# Approximate values from a learned model for materials that may not exist (not simulated directly)

Task: estimate the ML-r²SCAN+rVV10 with HSE06 band edges result for cubic copper(I) iodide (110) on a tetragonal magnesium fluoride (100) substrate, lattice match 2.
Answer: ΔEv (CuI relative to MgF₂) 6.1 eV